Estimates for ideal, clean interfaces

Q: What does ML-estimated r2SCAN+rVV10 give for the monoclinic TaTe<sub>2</sub>(20-1)/rhombohedral YOF(0001) interface (remark: this method failed a lab check: work of separation)?
A: The work of separation is 0.35 J/m².

Task: estimate the ML-estimated r2SCAN+rVV10 result for Ag(111) deposited on C-terminated antiperovskite-type Ti<sub>3</sub>AlC(001) (remark: this method has passed no lab check, and failed one on pairs that react).
Answer: work of separation 2.06 J/m²

Task: estimate the ML-estimated r2SCAN+rVV10 result for 4H SiC(11-20) on Pnna GeAsSe(001).
Answer: work of separation 1.05 J/m²

Task: estimate the ML-estimated r2SCAN+rVV10 result for Zr(0001) deposited on CuAl2-type Ta<sub>2</sub>Si(112) (remark: this method has passed no lab check, and failed one on pairs that react).
Answer: work of separation 4.24 J/m²

Q: What does ML-estimated r2SCAN+rVV10 give for the cubic TmMg(100)/tetragonal AuI(001) interface (remark: this method failed a lab check: work of separation)?
A: The work of separation is 2.19 J/m².

Task: estimate the ML-estimated r2SCAN+rVV10 result for the hexagonal Nb<sub>3</sub>S<sub>4</sub>(10-10)/fcc Ni(100) interface.
Answer: work of separation 2.29 J/m²

Q: What does ML-estimated r2SCAN+rVV10 give for the TaN(10-10) (P-62m)/monoclinic SrAl<sub>4</sub>O<sub>7</sub>(001) interface (remark: this method failed a lab check: work of separation)?
A: The work of separation is 2.29 J/m².

Q: What does ML-estimated r2SCAN+rVV10 give for P4/mbm Nb3Si2(110) on Cmcm BaPd(010)?
A: The work of separation is 1.74 J/m².